Rough figures, taken from calculations and perturbed at random

{"compound": "ferroelectric orthorhombic HfO2", "system": "C-Ta pair (C_O–Ta_Hf)", "method": "approximate HSE06 hybrid DFT", "binding energy of the complex (neutral defects, energy cost of separating the pair) [eV]": 2.66}